Estimated by a model fitted to DFT

Calculations on CuAu(101) on Ti-terminated CaTiO3(010) with ML-r2SCAN+rVV10 (remark: this method failed a lab check: a work of adhesion's change between two substrates) yield a work of separation of 0.92 J/m².
With ML-r2SCAN+rVV10, we obtain for P4/mmm MnPt(101) on Pnnm OsAs2(010) (remark: this method failed a lab check: work of separation) a work of separation of 2.37 J/m².
With ML-r2SCAN+rVV10, we obtain for Pm-3m ScPd3(111) on Fm-3m YH2(111) a work of separation of 2.27 J/m².
With ML-r2SCAN+rVV10, we obtain for Cu3Au(111) on Li3PO4(010) (remark: this method failed a lab check: a work of adhesion's change between two substrates) a work of separation of 0.55 J/m².
Calculations on Sn(100) on LaAlO3(10−14) with ML-r2SCAN+rVV10 (remark: this method failed a lab check: a work of adhesion's change between two substrates) yield a work of separation of 0.74 J/m².
Calculations on Pnma Pt2Ge3(100) on I-42d AgAlTe2(103) with ML-r2SCAN+rVV10 (remark: this method failed a lab check: work of separation) yield a work of separation of 1.51 J/m².
Calculations on a hexagonal WN(10-10)/tetragonal BaCu2O2(100) junction with ML-r2SCAN+rVV10 (remark: this method failed a lab check: work of separation) yield a work of separation of 0.95 J/m².
Calculations on a tetragonal RbAgO(110)/orthorhombic GeSe(001) junction with ML-r2SCAN+rVV10 yield a work of separation of 0.37 J/m².